the interface of AgNbO₃ with LaSc₀.₅Al₀.₅O₃ (substrate: BaTiO₃(001)) was studied in an ML model of a dielectric-dependent hybrid+SOC (remark: this method failed a lab check), where its electron barrier from the first layer into the second equals 3.2 eV. SrLaMgFeSeO8 (P21/m) was studied in ML-r2SCAN+rVV10, averaged at 300 K, where its mean hole mass equals 2.9 mₑ. the AlGaAs₂(110)/ZrSi₂ interface was studied in ML-r2SCAN meta-GGA, where its interface energy equals 0.6 J/m². Within an ML model of the study of adsorption in HSE06+D4 (starting from r2SCAN's structures), the (311̄) facet of Ca₃Mo₂Zr₂ (C2/m) is found to have an adsorption energy of H by HSE06+D4 of -1.1 eV.